Estimates, from a fitted model

# ML-estimated longitudinal velocity [km/s]; ML-estimated bulk modulus [GPa]; ML-estimated highest Γ-point phonon frequency [cm⁻¹]; ML-estimated formation enthalpy [eV/atom]
Sr2MgMoSe6: 3.67 44.4 330 -1.29
Mo0.4Cr0.6O3: 3.86 26.9 1000 -1.68
cubic HfIrIn [F-43m]: 4.02 167 200 -0.74
TlV3O6: 5.2 91 840 -2.30
K4Si: 3.19 9.6 200 -0.07
ZrWAu3: 4.00 186 200 -0.27
Ti0.88Ge0.12O2: 8.5 197 850 -3.11
ZrBiPd: 3.83 109 200 -0.61
Mg3Sc4In2Si7O26: 8.2 164 1000 -3.22
Cs4CaSO6: 3.45 36.1 930 -2.21
SiC1.017B0.003Te0.012: 11.8 211 890 -0.33
Si0.99P0.01C1.017B0.015: 12.0 208 900 -0.33
tetragonal NaC0.75O0.25 [I4_1/acd]: 5.2 31.0 1600 -0.47
Co3N: 6.1 207 610 0.03
BaSrAsN: 3.70 38.3 590 -0.91
CrAl2: 6.8 110 370 -0.16
SmBiWO6: 4.55 111 850 -2.47
Cu0.9Ag0.1InTe2: 3.50 41.4 180 -0.32
Sc2Si3Ni3O12: 8.2 174 980 -2.79
Ba(HS)2: 3.39 21.1 2700 -1.14
LuPt0.94Co0.06Sb: 4.10 131 180 -1.19
BaNi1.9Co0.1As2: 3.97 66 240 -0.71
Li3Zn6Sb4P: 4.16 51 330 -0.36
Ba2NiSbO6: 5.3 123 710 -2.29